Estimates for ideal, clean interfaces

Within ML-estimated r2SCAN+rVV10, monoclinic Co2Al9 (001) on a hexagonal Ho (0001) substrate is found to have an ideal work of separation of 3.09 J/m^2.
Within ML-estimated r2SCAN+rVV10, monoclinic Cu2GeS3 (010) on a monoclinic HfS3 (001) substrate is found to have an ideal work of separation of 0.29 J/m^2.
Within ML-estimated r2SCAN+rVV10, orthorhombic InGaN2 (100) [wurtzite (11-20)] on an orthorhombic Sr3Sn2O7 (100) substrate is found to have an ideal work of separation of 2.17 J/m^2.
cubic TiRu (111) on a cubic HfN (100) substrate was studied in ML-estimated r2SCAN+rVV10, where its ideal work of separation equals 3.29 J/m^2.
Within ML-estimated r2SCAN+rVV10, orthorhombic Nb5B6 (010) on an A15 Nb3Au (100) substrate is found to have an ideal work of separation of 4.67 J/m^2.
tetragonal ZrAl3 (001) on an orthorhombic FeP2 (010) substrate was studied in ML-estimated r2SCAN+rVV10 (remark: this method failed a lab check: work of separation), where its ideal work of separation equals 2.39 J/m^2.
hexagonal Pt2Si3 (0001) on a cubic BaNbO3 (100) substrate was studied in ML-estimated r2SCAN+rVV10, where its ideal work of separation equals 1.59 J/m^2.
the GaN (11−20)/K (110) interface was studied in ML-estimated r2SCAN+rVV10 (remark: this method failed its lab check), where its ideal work of separation equals 0.81 J/m^2.
Within ML-estimated r2SCAN+rVV10, cementite-type Cr3C (011) on an orthorhombic perovskite YScO3 (100) substrate (remark: this method failed a lab check: work of separation) is found to have an ideal work of separation of 2.51 J/m^2.
Within ML-estimated r2SCAN+rVV10, orthorhombic Ru5Si3 (110) on a face-centered cubic Au (110) substrate is found to have an ideal work of separation of 3.47 J/m^2.
tetragonal CaHI (001) on a cubic SrTiO3 (110) substrate was studied in ML-estimated r2SCAN+rVV10, where its ideal work of separation equals 0.27 J/m^2.
Pm-3m TbZn(110) on Pm-3m Ti3AlC(100) was studied in ML-estimated r2SCAN+rVV10, where its ideal work of separation equals 2.75 J/m^2.
Within ML-estimated r2SCAN+rVV10, hexagonal NbB2 (11-20) on an orthorhombic Bi2SiO5 (100) substrate (remark: this method failed a lab check: work of separation) is found to have an ideal work of separation of 2.42 J/m^2.
Within ML-estimated r2SCAN+rVV10, rutile-type IrO2 (100) on an orthorhombic perovskite NdRhO3 (100) substrate (remark: this method failed a lab check: work of separation) is found to have an ideal work of separation of 3.35 J/m^2.
cubic ZrC (100) on a MoSi2-type OsAl2 (101) substrate was studied in ML-estimated r2SCAN+rVV10 (remark: this method failed a lab check: work of separation), where its ideal work of separation equals 2.52 J/m^2.
P21/c HfO2(10-1) on F-43m LiZnN(100) was studied in ML-estimated r2SCAN+rVV10, where its ideal work of separation equals 1.89 J/m^2.
Within ML-estimated r2SCAN+rVV10, orthorhombic CrB (111) on a rhombohedral RbSmSe2 (10-14) substrate (remark: this method failed a lab check: work of separation) is found to have an ideal work of separation of 1.01 J/m^2.
the LiNbO3 (11−20)/Cu (001) interface was studied in ML-estimated r2SCAN+rVV10 (remark: this method failed a lab check: a work of adhesion's change between two substrates), where its ideal work of separation equals 0.91 J/m^2.
Within ML-estimated r2SCAN+rVV10, orthorhombic Cu3Ge (001) on an orthorhombic ZrGe2 (010) substrate is found to have an ideal work of separation of 2.62 J/m^2.
Within ML-estimated r2SCAN+rVV10, P6/mmm NdGa2(0001) on Cmcm YSi(010) is found to have an ideal work of separation of 2.02 J/m^2.
rhombohedral Pt2Te3 (0001) on a trigonal PtS2 (0001) substrate was studied in ML-estimated r2SCAN+rVV10 (remark: this method failed a lab check: work of separation), where its ideal work of separation equals 0.3 J/m^2.
Within ML-estimated r2SCAN+rVV10, cubic Ge (110) on a monoclinic BiO2 (111) substrate is found to have an ideal work of separation of 2.78 J/m^2.
Within ML-estimated r2SCAN+rVV10, the Ca-terminated CaTiO3 (010)/Pt (001) interface (remark: this method failed a lab check: a work of adhesion's change between two substrates) is found to have an ideal work of separation of 1.28 J/m^2.
hexagonal Hf (10-11) on a rhombohedral AgScO2 (0001) substrate was studied in ML-estimated r2SCAN+rVV10 (remark: this method failed a lab check: work of separation), where its ideal work of separation equals 3.98 J/m^2.
Within ML-estimated r2SCAN+rVV10, rhombohedral RbErS2 (0001) on a rhombohedral RbTmO2 (0001) substrate is found to have an ideal work of separation of 0.53 J/m^2.
CsCl-type TiRe (110) on an ε-Ni3N (0001) substrate was studied in ML-estimated r2SCAN+rVV10, where its ideal work of separation equals 5.65 J/m^2.
V(110) on WB(110) (α-MoB structure) was studied in ML-estimated r2SCAN+rVV10 (remark: this method has passed no lab check, and failed one on pairs that react), where its ideal work of separation equals 5.35 J/m^2.
Within ML-estimated r2SCAN+rVV10, the C-terminated Ti3AlC (001)/Al3Sc (111) interface (remark: this method has passed no lab check, and failed one on pairs that react) is found to have an ideal work of separation of 2.69 J/m^2.
Within ML-estimated r2SCAN+rVV10, CsCl-type TbMg (110) on a zircon-type HfSiO4 (101) substrate (remark: this method failed a lab check: work of separation) is found to have an ideal work of separation of 1.89 J/m^2.
Within ML-estimated r2SCAN+rVV10, A15 W (100) on a tetragonal InGaAs2 (100) [zincblende (110)] substrate (remark: this method failed a lab check: work of separation) is found to have an ideal work of separation of 2.89 J/m^2.
CsCl-type VTc (110) on a B1 MgO (100) substrate was studied in ML-estimated r2SCAN+rVV10 (remark: this method failed a lab check: work of separation), where its ideal work of separation equals 1.04 J/m^2.
I4/mmm NbGa3(101) on Pn-3m Ag2O(110) was studied in ML-estimated r2SCAN+rVV10 (remark: this method failed a lab check: work of separation), where its ideal work of separation equals 2.79 J/m^2.